## Cr₃Ga/BeTe(110)
ML-r2SCAN with HSE06 band edges results
remark: this method failed a lab check
Schottky barrier height for electrons: 1.65 eV

## LaH₂/AlN(0001)
ML-r2SCAN with HSE06 band edges results
remark: this method failed a lab check
Schottky barrier height for electrons: 1.15 eV

## Sc₅Si₃/Si(111), with interfacial Zn
ML-r2SCAN with HSE06 band edges results
remark: this method failed a lab check
Schottky barrier height for electrons: 0.24 eV

## RhO₂/H-terminated diamond(110)
ML-r2SCAN with HSE06 band edges results
remark: this method failed a lab check
Schottky barrier height for electrons: 4.91 eV

## Nb₃Pb/AlN(0001)
ML-r2SCAN with HSE06 band edges results
remark: this method failed a lab check
Schottky barrier height for electrons: 2.41 eV

## Ti5Sn3 on Si(001), with segregated Cl
ML-r2SCAN with HSE06 band edges results
remark: this method failed a lab check
Schottky barrier height for electrons: 0.37 eV

## Au5Sn on InAlP2(001)
ML-r2SCAN with HSE06 band edges results
remark: this method failed a lab check
Schottky barrier height for electrons: 1.30 eV

## Ti2In5 on AlGaN2(000-1)
ML-r2SCAN with HSE06 band edges results
remark: this method failed a lab check
Schottky barrier height for electrons: 1.77 eV